Predictions of a model fitted to DFT for known or invented materials (not simulated directly)

a cubic HoHg (100)/tetragonal Rb₂HgO₂ (001) stack was studied in ML-r2SCAN+rVV10 with HSE06 band edges (remark: this method failed a lab check; 4f levels left out), where its n-type Schottky barrier equals 1.13 eV.
The (112̄0) facet of InAl₃SbAs₃ (space group R3m) was studied in ML-DFT (r2SCAN), where its surface energy σ equals 0.65 J/m^2.
a stack with a mixed oxide of cerium (75%) and scandium (25%) between amorphous SiO₂ and amorphous HfO₂ was studied in ML-DFT (r2SCAN) (remark: a learned potential made the glass; this method failed a lab check; the HfO2 is largely crystalline), where its gate threshold voltage shift equals -0.438 V.
amorphous Ge23Sb21Se29S27 was studied in ML-r2SCAN+rVV10 (remark: a learned potential made the glass), where its formation energy per atom (E_form) equals -0.18 eV atom⁻¹.
GaAl₄Sb₅ (space group P2) was studied in ML-G0W0 with spin-orbit coupling, where its estimated energy gap equals 1.56 eV.
La₂GaPdRh (space group Fm3̄) was studied in ML-DFT (r2SCAN), where its heat of formation equals -0.79 eV atom⁻¹.
The Pb–Ag exchange defect in Ag₃Pb (space group I4/mmm) (charge: 0) was studied in ML-DFT (r2SCAN), where its antisite pair formation energy (nearby sites) equals 0.49 eV.
Within ML-r2SCAN+rVV10, Na6TlBr8 (space group Fm-3m) is found to have a bulk modulus of 20.6 GPa.
A Na vacancy defect in Na₃Nd₄AgPd₄O₁₂ (space group P1̄) was studied in ML-hybrid DFT (HSE06) (remark: further charges may be stable; 4f levels left out), where its trap level E_t − E_v (-/0) equals 0.31 eV.
melt-quenched amorphous 63.9SiO₂–21.1Al₂O₃–15Bi₂O₃ (mol%) was studied in ML-r2SCAN with HSE06's shift (remark: a learned potential made the glass; this method failed a lab check), where its estimated Tauc-plot optical bandgap equals 4.56 eV.
Within ML-DFT (r2SCAN), InAs₄N₇ (space group Pmn2₁) (300 K) is found to have an isotopically pure κ_ph of 3.7 W/m·K.
Within ML-r2SCAN+rVV10, the (110) facet of Zn₂RhCuAu₂ (space group I4̄2d) is found to have an electron work function of 4.79 eV.
Within ML-r2SCAN+rVV10, cubic KMgF₃ (100) on top of orthorhombic BaSiO₃ (001) (remark: this method failed a lab check) is found to have a work of separation W_sep of 0.94 J/m^2.
melt-quenched amorphous 57SnO₂–35.5WO₃–7.5Ga₂O₃ (mol%) was studied in ML-r2SCAN+rVV10 (remark: a learned potential made the glass), where its Young's modulus E equals 83 GPa.
Within ML-r2SCAN+rVV10 with HSE06 band edges, Pd(111) on GaN(11−20) (wurtzite structure) is found to have an n-type Schottky barrier of 1.61 eV.
Within ML-DFT (r2SCAN), Zr₂TiN₂ (space group C2/m) is found to have a plasma energy ħω_p (r2SCAN) of 3.25 eV.
The (010) facet of La₂TaVO₂N₄ (space group Pmn2₁) was studied in ML-DFT (r2SCAN), where its valence band maximum below the vacuum level equals 5.03 eV.
Within ML-r2SCAN+rVV10 with HSE06 band edges, a hexagonal Hf₅Ge₃ (101̄0)/cubic BN (111)A stack, fit 4 (remark: this method failed a lab check) is found to have an n-type Schottky barrier of 3.02 eV.
Within ML-DFT (r2SCAN), N (space group Fd3̄m) is found to have a high-frequency dielectric constant of 2.41.
Within ML-r2SCAN+rVV10, trigonal CaCd₂Sb₂ (101̄1) on top of cubic NaCl (110) (remark: this method failed a lab check) is found to have a work of separation W_sep of 0.42 J/m^2.
A substitutional Fe impurity at the Ce site in Li₉Ce₃GeBi₆S₂₀ (space group Imma) was studied in ML-r2SCAN+rVV10 with HSE06 band edges (remark: further charges may be stable), where its trap level E_t − E_v (0/+) equals 0.61 eV.
the WIr₃/InAlAs₂ (001) contact was studied in ML-r2SCAN with HSE06 band edges (remark: this method failed a lab check), where its n-type Schottky barrier equals 0.64 eV.
Within ML-DFT (r2SCAN), Mg31TiScV15O72 (space group P3) is found to have an estimated energy gap of 2.85 eV.
Within ML-r2SCAN+rVV10 with HSE06 band edges, Pm-3m FeCo(110) on Pnma BeAl2O4(100), fit 2 (remark: this method failed a lab check) is found to have an n-type Schottky barrier of 4.81 eV.